Neural-network predictions for possibly hypothetical materials (not first-principles results)

ML-r2SCAN+rVV10 with HSE06 band edges run on KSb (P2₁/c), Dy-for-Sb substitution (Dy_Sb), in the growth that favours it most (remark: further charges may be stable) finished: formation energy with Fermi level at valence band top (charge +2) = 1.97 eV